These calculated values have been blurred a little, so none is exact

According to approximate HSE06, a vacant O site in the first coordination shell of Sc on the Zr sublattice in monoclinic ZrO2 has a binding energy of the complex formed via Sc_Zr(-1) + v_O(+1) → Sc_Zr–v_O(0) of 0.33 eV. At the approximate HSE06 level, a nearest-neighbor pair of a N_O substitution and Ga at an Al site in θ-Al2O3 in C2/m shows a binding energy of the complex formed via Ga_Al(0) + N_O(0) → Ga_Al–N_O(0) of 0.11 eV. According to approximate HSE06, Y on Zr's site next to interstitial H in HfZrO4 in Pc (an ordered alloy) has a binding energy (positive if they attract) (Y_Zr(-1) + H_i(-1) → Y_Zr–H_i(-2)) of -0.12 eV. At the approximate HSE06 level, F on C's site next to N on C's site in 4H-SiC shows a defect-pair binding energy for F_C(+1) + N_C(+1) → F_C–N_C(+2) of -0.31 eV.